Surrogate-model predictions for real and hypothetical materials (not simulated directly)

CoO₈Re₂ (space group C2/m) by ML-hybrid DFT (HSE06) => ion-clamped dielectric constant 3.27
Al₃LuO₆ (space group P3m1) by ML-HSE06, on the structure from r2SCAN+U => ion-clamped dielectric constant 3.27
LiSr3SbO6 (space group R-3c) by ML-DFT (r2SCAN) => ion-clamped dielectric constant 3.41
Cd₂GeO₉Si₂Sr (space group Pnma) by ML-DFT (r2SCAN) => ion-clamped dielectric constant 3.12
Bi₄S₁₁Sn₃Te (space group P4̄2m) by ML-DFT (r2SCAN) => ε∞ (r2SCAN) 9.2
Cs₄Se₄V (space group I4₁/acd) by ML-DFT (r2SCAN) => ε∞ (r2SCAN) 4.21
EuGa₂O₆Y (space group Pmc2₁) by ML-DFT (r2SCAN) => ion-clamped dielectric constant 4.68
CdPr₂Se₄ (space group I4̄2d) by ML-DFT (r2SCAN) => ion-clamped dielectric constant 8.7
NiSeSi (space group I4₁/a) by ML-DFT (r2SCAN) => ε∞ (r2SCAN) 25.3
AcNpO₆Sc (space group P3̄1c) by ML-r2SCAN+U and HSE06 => ion-clamped dielectric constant 3.96
Cs2AgBiCl6 (space group Fm-3m) by ML-hybrid DFT (HSE06) => ion-clamped dielectric constant 3.64
YMO (space group P6₃/mmc) by ML-hybrid DFT (HSE06) => ion-clamped dielectric constant 4.64
ytterbium vanadate (space group I4₁/a) by ML-hybrid DFT (HSE06) => ion-clamped dielectric constant 4.46
Na4Si3SnTe3As4Se (space group P-1) by ML-DFT (r2SCAN) => ε∞ (r2SCAN) 6.87
Te2SeS3O16 (space group Cc) by ML-HSE06, on the structure from r2SCAN+U => ion-clamped dielectric constant 3.21
Cd₂Se₃Zn (space group Imm2) by ML-r2SCAN and r2SCAN+rVV10 => ion-clamped dielectric constant 6.53
Mg₃O₄Zn (space group P4/ncc) by ML-DFT (r2SCAN) => ion-clamped dielectric constant 3.41
C₁₁H₁₂F₂O₄ (space group C2) by ML-hybrid DFT (HSE06) => ion-clamped dielectric constant 2.48
Ac₃O₆Pd (space group P1̄) by ML-DFT (r2SCAN) => ion-clamped dielectric constant 5.55
AgGaO₈S₂ (space group C2/m) by ML-hybrid DFT (HSE06) => ion-clamped dielectric constant 2.69
SrCaFeAlO5 (space group P212121) by ML-hybrid DFT (HSE06) => ion-clamped dielectric constant 3.70
Lu₂O₇W₂ (space group C2/m) by ML-HSE06, on the structure from r2SCAN+U => ion-clamped dielectric constant 5.48
CdMg₂O₃ (space group P3̄m1) by ML-DFT (r2SCAN) => ion-clamped dielectric constant 3.76
CrVF₅·2H₂O (space group Imma) by ML-hybrid DFT (HSE06) => ion-clamped dielectric constant 2.28